| Compound | Space group | Case | Method | Remark | Result |
|---|---|---|---|---|---|
| Ba3Zr2Cr3In2Te6Se6 | P1, No. 1 | - | ML-DFT-HSE06 | - | predicted band gap E_g 0.42 eV |
| ML PdSe2 in contact with Al(111) | - | - | ML-r2SCAN+rVV10 with HSE06 band edges | this method failed a lab check | Φ_Bn 0.93 eV |
| Ba2CaSe3 | P-3m1 | at 300 K | ML-r2SCAN+rVV10 | - | lattice thermal conductivity κ_pure of isotopically pure material 4.3 W/(m K) |
| Co0.66Fe0.21B0.13 amorphous alloy | - | - | ML-DFT-r2SCAN | a learned potential made the glass; the modulus is about 15% above a fully relaxed glass's | E 167 GPa |
| fcc Ag | - | dilute Sr impurity | ML-DFT-r2SCAN | - | E_sol relative to the pure solute element 0.23 eV |
| Pd2PtSb4 | C2/m | - | ML-DFT-r2SCAN | - | ħω_p 4.99 eV |
| amorphous silicon-carbon-nitrogen (18 at.% Si, 75 at.% C and 7 at.% N, 2.705 g/cm3) | - | - | ML-r2SCAN+rVV10 | a learned potential made the glass | E 295 GPa |
| BP | P63mc, No. 186 | (11-20) slab, from the bulk band edges | ML-DFT-r2SCAN | - | ionization potential (IP) 5.15 eV |
| Sb(0001) bonded to Zr-ended CaZrO3(010) | - | - | ML-r2SCAN+rVV10 with HSE06 band edges | - | Φ_Bn 3.02 eV |
| GeNbSbS6 | P-1, No. 2 | (010) slab, from the bulk band edges | ML-DFT-HSE06 | - | ionization potential (IP) 6.40 eV |
| HfOs on InP(001) | - | - | ML-r2SCAN with HSE06 band edges | this method failed a lab check | Φ_Bn 0.31 eV |
| InP/Al0.5625Ga0.4375As on AlAs(001) | - | - | ML-HSE06 + spin-orbit coupling | this method failed a lab check | barrier height for electrons going from InP to Al0.5625Ga0.4375As 0.54 eV |